Values estimated by a neural network for possibly hypothetical materials

Task: estimate the ML-r2SCAN+rVV10 with HSE06 band edges result for interstitial Sr in AgCd2AlS4 (space group Cmmm) (in the growth that favours it most) (remark: further charges may be stable).
Answer: defect formation energy at mid-gap 3.33 eV

Q: What does ML-r2SCAN with HSE06 band edges give for arsenic substituting for germanium (As$_{\mathrm{Ge}}$) in TlAlGeS$_{3}$ (space group P2$_{1}$/m) (in the growth that favours it most) (remark: further charges may be stable)?
A: The defect formation energy at mid-gap is 1.11 eV.

Task: estimate the ML model of the study of a defect (r2SCAN+rVV10, against HSE06's band edges) result for hydrogen at an interstitial site (H$_{\mathrm{i}}$) in Cs$_{2}$SiSe$_{2}$S (space group C2/m) (remark: further charges may be stable).
Answer: defect formation energy at mid-gap under the most favorable growth conditions 1.69 eV

Task: estimate the ML-r2SCAN with HSE06 band edges result for zinc on the beryllium site (Zn$_{\mathrm{Be}}$) in BeZn$_{2}$P$_{6}$ (space group Pna2$_{1}$) (in the growth that favours it most) (remark: further charges may be stable).
Answer: defect formation energy at mid-gap 0.01 eV

Task: estimate the ML-r2SCAN+rVV10 with HSE06 band edges result for oxygen substituting for phosphorus (O$_{\mathrm{P}}$) in CuIn$_{3}$P$_{2}$Te$_{2}$ (space group P$\bar{4}$m2) (in the growth that favours it most) (remark: further charges may be stable).
Answer: defect formation energy at mid-gap 2.37 eV

Task: estimate the ML-r2SCAN+rVV10 with HSE06 band edges result for magnesium substituting for indium (Mg$_{\mathrm{In}}$) in InGa$_{2}$Sb$_{3}$ (space group Cc) (in the growth that favours it most) (remark: further charges may be stable).
Answer: defect formation energy at mid-gap 0.27 eV

Q: What does an ML model of the study of a defect (r2SCAN, against HSE06's band edges) give for Ir on Zn's site in Zn3BeO4 (space group I-42m) (remark: further charges may be stable)?
A: The defect formation energy at mid-gap under the most favorable growth conditions is 2.33 eV.

Q: What does ML-r2SCAN with HSE06 band edges give for Cl on O's site in SrHfO3 (space group Pnma) (in the growth that favours it most) (remark: further charges may be stable)?
A: The defect formation energy at mid-gap is 0.67 eV.

Q: What does ML-r2SCAN with HSE06 band edges give for niobium substituting for molybdenum (Nb$_{\mathrm{Mo}}$) in molybdenum trioxide (space group P$\bar{1}$) (in the growth that favours it most) (remark: further charges may be stable)?
A: The defect formation energy at mid-gap is 2.03 eV.

Q: What does an ML model of the study of a defect (r2SCAN, against HSE06's band edges) give for magnesium at an interstitial site (Mg$_{\mathrm{i}}$) in BeIn$_{2}$O$_{4}$ (space group Fd$\bar{3}$m) (remark: further charges may be stable)?
A: The defect formation energy at mid-gap under the most favorable growth conditions is -0.48 eV.

Task: estimate the ML-r2SCAN+rVV10 with HSE06 band edges result for antimony substituting for selenium (Sb$_{\mathrm{Se}}$) in germanium diselenide (space group P2$_{1}$/c) (in the growth that favours it most) (remark: further charges may be stable).
Answer: defect formation energy at mid-gap 1.20 eV

Task: estimate the ML-r2SCAN with HSE06 band edges result for tellurium substituting for arsenic (Te$_{\mathrm{As}}$) in Na$_{9}$Mg$_{2}$CdAs$_{5}$ (space group P31m) (in the growth that favours it most) (remark: further charges may be stable).
Answer: defect formation energy at mid-gap 0.17 eV

Q: What does ML-r2SCAN with HSE06 band edges give for a missing hydrogen atom (Va$_{\mathrm{H}}$) in VPH$_{2}$O$_{6}$ (space group C2/m) (in the growth that favours it most) (remark: further charges may be stable)?
A: The defect formation energy at mid-gap is 1.46 eV.

Q: What does ML-r2SCAN with HSE06 band edges give for a missing yttrium atom (V$_{\mathrm{Y}}$) in Ga$_{3}$YO$_{6}$ (space group R$\bar{3}$) (in the growth that favours it most) (remark: further charges may be stable)?
A: The defect formation energy at mid-gap is 2.63 eV.

Task: estimate the ML-r2SCAN with HSE06 band edges result for a native nitrogen interstitial (N$_{\mathrm{i}}$) in C$_{6}$H$_{8}$ClNO$_{3}$ (space group P2$_{1}$/c) (in the growth that favours it most) (remark: further charges may be stable).
Answer: defect formation energy at mid-gap 2.94 eV

Q: What does ML-r2SCAN with HSE06 band edges give for chromium substituting for zinc (Cr$_{\mathrm{Zn}}$) in Zn$_{4}$SeS$_{3}$ (space group R3m) (in the growth that favours it most) (remark: further charges may be stable)?
A: The defect formation energy at mid-gap is 0.85 eV.

Q: What does ML-r2SCAN with HSE06 band edges give for nitrogen substituting for oxygen (N$_{\mathrm{O}}$) in BiTa$_{7}$O$_{19}$ (space group P$\bar{6}$c2) (in the growth that favours it most) (remark: further charges may be stable)?
A: The defect formation energy at mid-gap is 2.53 eV.

Task: estimate the ML model of the study of a defect (r2SCAN, against HSE06's band edges) result for manganese substituting for zinc (Mn$_{\mathrm{Zn}}$) in ZnAl$_{2}$SiN$_{4}$ (space group Pmn2$_{1}$) (remark: further charges may be stable).
Answer: defect formation energy at mid-gap under the most favorable growth conditions 0.35 eV

Q: What does an ML model of the study of a defect (r2SCAN, against HSE06's band edges) give for calcium substituting for palladium (Ca$_{\mathrm{Pd}}$) in La$_{2}$Pd$_{2}$O$_{5}$ (space group Imm2) (remark: further charges may be stable)?
A: The defect formation energy at mid-gap under the most favorable growth conditions is 0.96 eV.

Q: What does ML-r2SCAN+rVV10 with HSE06 band edges give for Bi on Te's site in GaTe (space group C2/m) (in the growth that favours it most) (remark: further charges may be stable)?
A: The defect formation energy at mid-gap is 0.36 eV.

Q: What does ML-r2SCAN+rVV10 with HSE06 band edges give for sulfur at an interstitial site (S$_{\mathrm{i}}$) in RbAgTe (space group Pnma) (in the growth that favours it most) (remark: further charges may be stable)?
A: The defect formation energy at mid-gap is 1.24 eV.

Q: What does ML-r2SCAN+rVV10 with HSE06 band edges give for a missing selenium atom (V$_{\mathrm{Se}}$) in K$_{3}$Rh$_{2}$IrSe$_{6}$ (space group C2/m) (in the growth that favours it most) (remark: further charges may be stable)?
A: The defect formation energy at mid-gap is 1.88 eV.

Q: What does an ML model of the study of a defect (r2SCAN, against HSE06's band edges) give for silver at an interstitial site (Ag$_{\mathrm{i}}$) in CrFeP$_{2}$O$_{8}$ (space group P2$_{1}$/c) (remark: further charges may be stable)?
A: The defect formation energy at mid-gap under the most favorable growth conditions is 1.63 eV.

Q: What does ML-r2SCAN+rVV10 with HSE06 band edges give for hydrogen at an interstitial site (H$_{\mathrm{i}}$) in CdGaSbSe (space group R3m) (in the growth that favours it most) (remark: further charges may be stable)?
A: The defect formation energy at mid-gap is 1.70 eV.